crystal & functional & n-SBH [eV] \\
\hline
PbO(001) with a Cu(001) overlayer & ML-r2SCAN+rVV10 with HSE06 band edges & 0.65 \\
HfSiO$_{4}$(100) with a Sr(111) overlayer & ML-r2SCAN+rVV10 with HSE06 band edges & 1.65 \\